Estimated by a model fitted to DFT

1. VB2(10-11) (P6/mmm)/MoO3(100) (Pnma) interface: ML-estimated r2SCAN+rVV10 (remark: this method failed a lab check: work of separation) W_sep 1.13 J m⁻²
2. IrGe(011) (Pnma)/Rh(100) (Fm-3m) interface: ML-estimated r2SCAN+rVV10 W_sep 3.64 J m⁻²
3. TeO3(12-32) (R-3c)/La2O2Te(103) (I4/mmm) interface: ML-estimated r2SCAN+rVV10 W_sep 1.65 J m⁻²
4. CuAu(001) (P4/mmm)/CsAu(110) (Pm-3m) interface: ML-estimated r2SCAN+rVV10 (remark: this method failed a lab check: work of separation) W_sep 1.43 J m⁻²